compound; symmetry; method; remark; maximum zone-center phonon frequency (no LO-TO splitting) [cm^-1]
AgCd2AlS4; Pmn21; ML-DFT-r2SCAN; without LO-TO splitting; 435
CsRbSr₂MnPtO₁₂; Cm, No. 8; ML-DFT-r2SCAN; without LO-TO splitting; 904
SrEr2O4; Pnma; ML-DFT-r2SCAN; without LO-TO splitting; 627
BaZn2Sb2; Pnma; ML-r²SCAN+rVV10; without LO-TO splitting; 200
NaAg₃TiSe₄; P4̄3m, No. 215; ML-r²SCAN+rVV10; without LO-TO splitting; 311
Cs₂BiSb; P2₁2₁2₁, No. 19; ML-DFT-r2SCAN; without LO-TO splitting; 155
Ba₂PN₃; Cmce, No. 64; ML-DFT-r2SCAN; without LO-TO splitting; 975
Sr4Sb2O; I-42d; ML-r²SCAN+U; without LO-TO splitting; 283
InGa₆Al₅O₁₈; P3, No. 143; ML-DFT-r2SCAN; without LO-TO splitting; 768
SrAl4Se7; P-4m2; ML-r²SCAN+rVV10; without LO-TO splitting; 438
Ga9NO12(BO3)2; P1; ML-r²SCAN+U; without LO-TO splitting; 1796
trizinc dinitride; P6₃/mmc, No. 194; ML-DFT-r2SCAN; without LO-TO splitting; 594
La3ScH12Os2; Fm-3m; ML-DFT-r2SCAN; without LO-TO splitting; 1782
SnSeO3; Ccc2; ML-r²SCAN+rVV10; without LO-TO splitting; 796
Mo₁₂CoO₂₀; I23, No. 197; ML-r²SCAN+U; without LO-TO splitting; 675
Zn₄(BH₄)(BO₃)₂F; P2, No. 3; ML-r²SCAN+rVV10; without LO-TO splitting; 2785